ML-r2SCAN+rVV10 with HSE06 band edges gives HfGeTe4(010)/Mg3Sb2(10-11) a valence band offset (HfGeTe4 relative to Mg3Sb2) of -0.48 eV. ML-r2SCAN+rVV10 with HSE06 band edges predicts that LaInO3(100)/RbHoS2(10-11) (remark: 4f levels left out) has a valence band offset (LaInO3 relative to RbHoS2) of -1.29 eV. ML-r2SCAN+rVV10 with HSE06 band edges gives PbO(100)/hexagonal MoTe2(0001) a valence band offset (PbO relative to MoTe2) of -0.54 eV. ML-r2SCAN+rVV10 with HSE06 band edges gives C2/c LiTa3O8(110) on P213 RuSi(110) a valence band offset (LiTa3O8 relative to RuSi) of -4.05 eV. ML-r2SCAN+rVV10 with HSE06 band edges gives cubic ZnS(110)/BaSe3(100) a valence band offset (ZnS relative to BaSe3) of -0.50 eV. ML-r2SCAN+rVV10 with HSE06 band edges predicts that B4C(010)/Na2Se(111) has a valence band offset (B4C relative to Na2Se) of 0.66 eV. ML-r2SCAN+rVV10 with HSE06 band edges predicts that NaF(100)/PbTe(110) has a valence band offset (NaF relative to PbTe) of -4.42 eV. ML-r2SCAN+rVV10 with HSE06 band edges gives SrCl2(111)/BaS(100), lattice match 2 a valence band offset (SrCl2 relative to BaS) of -2.44 eV. ML-r2SCAN+rVV10 with HSE06 band edges predicts that CaCN2(11-20)/LaYO3(001) has a valence band offset (CaCN2 relative to LaYO3) of 0.51 eV. ML-r2SCAN+rVV10 with HSE06 band edges gives SnS(100)/Ag2BaSnSe4(100) a valence band offset (SnS relative to Ag2BaSnSe4) of 0.04 eV. ML-r2SCAN+rVV10 with HSE06 band edges gives Cu2ZnGeTe4(100)/CaMnO3(010) a valence band offset (Cu2ZnGeTe4 relative to CaMnO3) of 1.87 eV. ML-r2SCAN+rVV10 with HSE06 band edges predicts that In6WO12(12-3-1)/cubic C(110) has a valence band offset (In6WO12 relative to C) of -1.49 eV. ML-r2SCAN+rVV10 with HSE06 band edges predicts that RbTbS2(0001)/Ba2SnO4(001), lattice match 2 (remark: 4f levels left out) has a valence band offset (RbTbS2 relative to Ba2SnO4) of 2.43 eV. ML-r2SCAN+rVV10 with HSE06 band edges predicts that MgTiO3(01-12)/MgO2H2(0001) has a valence band offset (MgTiO3 relative to MgO2H2) of 0.67 eV. ML-r2SCAN+rVV10 with HSE06 band edges predicts that R-3m CaCN2(01-12) on C2/c Nb2O5(001) has a valence band offset (CaCN2 relative to Nb2O5) of 2.16 eV. ML-r2SCAN+rVV10 with HSE06 band edges predicts that AgScSe2(10-12)/YVO4(100) has a valence band offset (AgScSe2 relative to YVO4) of 3.69 eV. ML-r2SCAN+rVV10 with HSE06 band edges gives MgAl2O4(110)/YF3(010) a valence band offset (MgAl2O4 relative to YF3) of 2.76 eV. ML-r2SCAN+rVV10 with HSE06 band edges predicts that SrF2(110)/Cu2GeSe3(010) has a valence band offset (SrF2 relative to Cu2GeSe3) of -5.24 eV. ML-r2SCAN+rVV10 with HSE06 band edges predicts that CaF2(110)/tetragonal HfO2(100) has a valence band offset (CaF2 relative to HfO2) of -2.77 eV. ML-r2SCAN+rVV10 with HSE06 band edges predicts that SrO(100)/CaGeN2(110) has a valence band offset (SrO relative to CaGeN2) of -1.21 eV. ML-r2SCAN+rVV10 with HSE06 band edges gives cubic C(100)/YCuO2(11-20), lattice match 2 a valence band offset (C relative to YCuO2) of 0.46 eV. ML-r2SCAN+rVV10 with HSE06 band edges predicts that I4/m Ba2CaWO6(110) on Fd-3m ZnRh2O4(100) has a valence band offset (Ba2CaWO6 relative to ZnRh2O4) of -0.77 eV. ML-r2SCAN+rVV10 with HSE06 band edges gives InN(10-10)/rhombohedral Ga2O3(0001) a valence band offset (InN relative to Ga2O3) of 1.87 eV. ML-r2SCAN+rVV10 with HSE06 band edges gives triclinic HfZrO4(110) [baddeleyite (110)]/MgTi2O5(001) a valence band offset (HfZrO4 relative to MgTi2O5) of 0.30 eV.